Q: What does ML-r2SCAN meta-GGA give for Cu2WO5 [C2/m]?
A: The heat capacity per unit mass at constant volume and 298 K is 0.39 kJ/(kg K).

Task: estimate the ML-r2SCAN meta-GGA result for tetraphosphorus heptaoxide [P21/c].
Answer: heat capacity per unit mass at constant volume and 298 K 0.76 kJ/(kg K)